Surrogate-model predictions for known or invented materials:

Calculations on glassy Sn0.61In0.2W0.19O2.09 with ML-r2SCAN (remark: a learned potential made the glass) yield a dielectric constant κ (static) of 14.8.

With ML-r2SCAN, we obtain for glassy Hf0.5Zr0.25Nb0.25O2.125 (remark: a learned potential made the glass) a dielectric constant κ (static) of 21.3.

With ML-r2SCAN, we obtain for glassy Sn0.42Si0.34Te0.24O2 (remark: a learned potential made the glass) a dielectric constant κ (static) of 10.4.

With ML-r2SCAN, we obtain for glassy Ta0.54Ge0.23S0.23 (remark: a learned potential made the glass) a dielectric constant κ (static) of 18.6.

With ML-r2SCAN, we obtain for amorphous Ge41Nb25Sb34 (remark: a learned potential made the glass) a dielectric constant κ (static) of 24.4.

Calculations on glassy AlSiOxNy (Al:Si = 89:11, O:N = 80:20) with ML-r2SCAN (remark: a learned potential made the glass) yield a dielectric constant κ (static) of 8.6.

Calculations on glassy Na0.51B0.49O0.99 with ML-r2SCAN (remark: a learned potential made the glass) yield a dielectric constant κ (static) of 6.11.

With ML-r2SCAN, we obtain for glassy Al0.26P0.09Te0.34Se0.31 (remark: a learned potential made the glass) a dielectric constant κ (static) of 13.5.

Calculations on glassy In0.71Si0.21Sn0.08O1.645 with ML-r2SCAN (remark: a learned potential made the glass) yield a dielectric constant κ (static) of 13.4.

With ML-r2SCAN, we obtain for glassy Si0.15Sb0.14Te0.71 (remark: a learned potential made the glass) a dielectric constant κ (static) of 23.3.

Calculations on glassy Y0.59La0.41O1.5 with ML-r2SCAN (remark: a learned potential made the glass) yield a dielectric constant κ (static) of 21.4.

With ML-r2SCAN, we obtain for glassy Al0.56Zr0.2N0.24 (mass density 2.115 g cm⁻³) (remark: a learned potential made the glass) a dielectric constant κ (static) of 15.3.

Calculations on glassy Zr0.59La0.28B0.07Hf0.06O1.825 with ML-r2SCAN (remark: a learned potential made the glass) yield a dielectric constant κ (static) of 23.0.

With ML-r2SCAN, we obtain for glassy SiYOxNy (Si:Y = 64:36, O:N = 42:58) (remark: a learned potential made the glass) a dielectric constant κ (static) of 12.6.

With ML-r2SCAN, we obtain for glassy Hf0.62Ti0.24W0.14O2.14 (remark: a learned potential made the glass) a dielectric constant κ (static) of 19.2.

With ML-r2SCAN, we obtain for amorphous Si15P31S37Te17 (remark: a learned potential made the glass) a dielectric constant κ (static) of 9.3.

With ML-r2SCAN, we obtain for glassy Zr0.65Ti0.3La0.05O1.975 (remark: a learned potential made the glass) a dielectric constant κ (static) of 25.3.

Calculations on glassy Sn0.57Ga0.24B0.19O1.785 with ML-r2SCAN (remark: a learned potential made the glass) yield a dielectric constant κ (static) of 12.3.

With ML-r2SCAN, we obtain for amorphous La57Sc26Hf17 oxynitride with 50% N (remark: a learned potential made the glass) a dielectric constant κ (static) of 26.6.

With ML-r2SCAN, we obtain for glassy Si0.75Ta0.17B0.08O2.045 (remark: a learned potential made the glass) a dielectric constant κ (static) of 5.09.

Calculations on glassy Ta0.57Ba0.4Ti0.03O1.885 with ML-r2SCAN (remark: a learned potential made the glass) yield a dielectric constant κ (static) of 14.6.

Calculations on amorphous Nb75Ta11Cr7Ir7 oxide with ML-r2SCAN (remark: a learned potential made the glass) yield a dielectric constant κ (static) of 22.4.

With ML-r2SCAN, we obtain for glassy Ba0.72Sr0.14Hf0.14O1.14 (remark: a learned potential made the glass) a dielectric constant κ (static) of 16.9.

With ML-r2SCAN, we obtain for glassy In0.6W0.23Al0.09Ga0.08O1.845 (remark: a learned potential made the glass) a dielectric constant κ (static) of 14.8.